Properties predicted by machine learning for materials that may not exist.

According to ML-r2SCAN+rVV10, amorphous Sb39Zn31Ga16In14 oxide (remark: a learned potential made the glass) has a mass density of 6.0 g/cm3. According to ML-r2SCAN+D4, from the Fermi surface, ZnGa₃Pt₂₅W₃ (#123) has a direction-averaged plasma frequency of 2.7 eV. At the ML-DFT-r2SCAN level, Zr₉Ti₆Po₃C₁₀Se₂ (#194) (remark: without LO-TO splitting) shows a highest phonon wavenumber at q = 0 (without LO–TO splitting) of 680 cm⁻¹. According to ML-r2SCAN on a learned potential's paths, Zn interstitial migration in BiZn₂O₂(VO₄) (#62) (ion charge: 2, path: the easiest) has a diffusion barrier of 0.5 eV. According to ML-DFT-HSE06, AgCoZnSiSe₄ (#82) has a formation energy from the elements of -0.5 eV/atom. According to ML-r2SCAN, quasi-harmonic to first order, VFeB₄ (#191) has an αV/3 at 300 K (r2SCAN) of 7 ppm/K. According to ML-DFT-r2SCAN, Hf₀.₇₈Nb₀.₁₁La₀.₁₁O₂ glass (remark: a learned potential made the glass) has a total dielectric constant (electronic + ionic) of 20. According to ML-DFT-r2SCAN, a-SiO₂/a-HfO₂ (oxide layer: 75% Gd + 25% Te) (remark: a learned potential made the glass; this method failed a lab check; the HfO2 is largely crystalline) has a Vth change of -0.47 V. At the ML-DFT-r2SCAN level, Bi2CdGeO6 (Pbcn) shows a shear modulus G of 32 GPa. At the ML-r2SCAN+rVV10 with HSE06 band edges level, N_{Te} in AgCuInGaTe₄ (#82) (growth conditions most conducive to defect formation) (remark: further charges may be stable) shows a formation energy for EF in the middle of the band gap of 2.7 eV. At the ML-r2SCAN+rVV10 level, cubic K₂O(111) deposited on cubic MgO(100) (remark: this method failed a lab check) shows a work per unit area to separate the interface into two free surfaces of 0.2 J m-2. According to ML-r2SCAN with HSE06's shift, amorphous Zr61Hf39 oxynitride with 8% N (remark: a learned potential made the glass; this method failed a lab check) has an estimated optical band gap (Tauc) of 4.2 eV.